{"compound": "AlGeLa₃", "space_group": "C2/m, monoclinic", "method": "ML-r2SCAN", "volume per atom [Å3/atom]": 30.5}